Approximate values from a learned model for materials that may not exist (not first-principles results)

Within ML-HSE06 on a learned potential's paths, O migration by the vacancy mechanism in Fe2MoO6 (Aea2) (charge: -2, path: the easiest) is found to have a migration barrier of 0.76 eV.
antimony in copper at 650 K was studied in ML-DFT (r2SCAN), where its free energy of segregation to grain boundaries equals -0.72 eV.
Within ML-r²SCAN+rVV10, monoclinic Ga4CdAs4S (C2/m) (remark: without LO-TO splitting) is found to have a top optical phonon of 333 cm-1.
Within ML-DFT (r2SCAN), P in Ru at 650 K is found to have a free energy of segregation to grain boundaries of -1.41 eV.
The (001) face of tetragonal Fe20Nb6Ti2B5 (I41/amd) was studied in ML-DFT (r2SCAN), where its work function equals 4.15 eV.
Within ML-DFT (r2SCAN), orthorhombic Al2Cu3Ni (Cmmm) is found to have a plasma frequency of 6.77 eV.
the largely disordered Tl3Zr–a-ZrO2 interface, with 4.5 interfacial O atoms per nm² was studied in ML-DFT (r2SCAN) (remark: a learned potential made the glass; this method failed a lab check), where its effective work function equals 3.97 eV.
CsKZrSe3 (Cmcm) was studied in ML-DFT (r2SCAN), where its electronic permittivity by r2SCAN equals 4.76.
a Ca3Ti2O7(110) [Cmc21]/MnS(100) [Fm-3m] junction was studied in ML-r²SCAN+rVV10 (remark: this method failed a lab check), where its work of separation equals 1.13 J/m².
barium-titanium-antimony metallic glass (62 at.% Ba, 32 at.% Ti and 6 at.% Sb) was studied in ML-r²SCAN with HSE06's shift (remark: a learned potential made the glass; this method failed a lab check), where its estimated Tauc gap equals 2.00 eV.
Zr in dilute solid solution in rhombohedral phosphorus (R-3m) was studied in ML-r²SCAN+rVV10, where its heat of solution from its element equals -0.97 eV.
Within ML-HSE06+SOC, the junction between Hg0.6875Zn0.3125Te and CdTe on CdTe(110) (remark: this method failed a lab check) is found to have an electron barrier from the first layer into the second of 0.80 eV.
Pm-3m LaPb3(110) on P4/nbm BaAl2Te4(100) was studied in ML-r²SCAN+rVV10 with HSE06 band edges (remark: this method failed a lab check), where its electron barrier equals 0.12 eV.
Within ML-r²SCAN+rVV10, amorphous hafnium-hydrogen (77 at.% Hf and 23 at.% H, density 2.201 g/cm³) (remark: a learned potential made the glass) is found to have a formation energy of -0.08 eV/atom.
Within ML-hybrid DFT (HSE06), a-Si26.4La9.3Al1.5O50.9N11.9 (remark: a learned potential made the glass) is found to have an estimated gap with tail states of 4.68 eV.
Within ML-DFT (r2SCAN), monoclinic Sn6Zn2Mn2Mg (Cm) is found to have a plasma frequency of 3.45 eV.